Estimated by a model fitted to DFT

We ran estimated HSE06 on the nearest-neighbour pair of Ti at a site normally held by Mg and Hf substituting for Mg in rock-salt MgO and found that its equilibrium binding energy at mid-gap is -0.73 eV.